However they are worded, all statements below give machine-learned estimates of the named method's results, not calculations or measurements. Some random noise has been added.

Property: complex binding energy (neutral defects, energy released on pairing); system: a nearest-neighbor Au_i–C_i pair in BN (boron nitride) (F-43m); ML-hybrid DFT (HSE06) value: about 3.08 eV.
Q: What is the ML-DFT (r2SCAN) relaxed interfacial work of separation for Rh(111) on LiGaO2(010) (β-NaFeO2 structure) with C at 0.62 monolayer coverage where the two meet (remark: not checked against measurements)? A: 1.7 J m⁻².
[ML-DFT (r2SCAN)] The interface segregation energy (referenced to the dopant inside the semiconductor, negative if the best interface site attracts it) for the Nb_i defect at an interface site in the TiAl/Si(111) stack (remark: an idealized interface) is about -2.5 eV.
With exchange and correlation described by ML-hybrid DFT (HSE06), the binding energy (energy released when two neutral defects form a neutral pair) for one Fe atom adsorbed on the sheet paired with an adsorbed Hf atom at nearest-neighbour distance in 1L MoTe2 is 0.5 eV.
Here the total association energy (energy released when the vacancy and all dopants come together, all species neutral) for a vacancy with three Se and one Sn on neighbouring lattice sites in α-Ge is given by ML-hybrid DFT (HSE06) as 7.4 eV.
The ML-hybrid DFT (HSE06) functional places the binding energy (positive if they attract) (between neutral defects) for Cl on O's site next to interstitial Li in cubic Sc2O3 (Ia-3) at -0.2 eV.
Modelling CeO2(111) (fluorite structure) coated with Ir(111), with B at an areal density of 5.6 nm^-2 at the boundary (remark: this method failed a lab check: a work of adhesion's change between two substrates) with ML-r2SCAN+rVV10, one finds that the work of separation (relaxed separated slabs minus the joined interface, per unit area, with the impurity on its preferred side) is about 2.6 J m⁻².
When interstitial Hf next to interstitial Ru in zinc-blende InP (F-43m) is treated with ML-hybrid DFT (HSE06), the complex binding energy for neutral pair from neutral constituents (positive means attraction) is 2.0 eV.
Q: What is the ML-DFT (r2SCAN) segregation energy (best interface site versus semiconductor bulk, negative values favour pile-up) for one O atom in an interstitial position at the interface between Re (hcp) and Si(001) (remark: an idealized interface)? A: -0.8 eV.
The ML-hybrid DFT (HSE06) result for the binding energy (positive if they attract) (between neutral defects) of the complex formed by substitutional Sb and substitutional Se (Sb_Ge–Se_Ge) in Ge is 1.03 eV.
Here the pair binding energy for neutral defects (positive means attraction) for the Hf–Mo complex (Hf_Si–Moᵢ) in diamond cubic Si is given by ML-hybrid DFT (HSE06) as 1.4 eV.
In ML-DFT (r2SCAN), the interfacial dopant segregation energy associated with the Zn interstitial at the junction of ErSi and Si(110) (remark: an idealized interface) is -1.6 eV.
Property: total association energy (energy released when the vacancy and all dopants come together, all species neutral); system: the BiNV cluster in germanium; ML-hybrid DFT (HSE06) value: about 3.4 eV.
The entry for a sodium interstitial defect adjacent to an oxygen interstitial in monoclinic zirconia records the ML-hybrid DFT (HSE06) binding energy for neutral defects (positive if bound) as 2.4 eV.
When copper in an interstitial position paired with gallium-site cobalt in beta-Ga2O3 is treated with ML-hybrid DFT (HSE06), the binding energy of the complex (positive if bound) for neutral pair from neutral constituents is 0.2 eV.
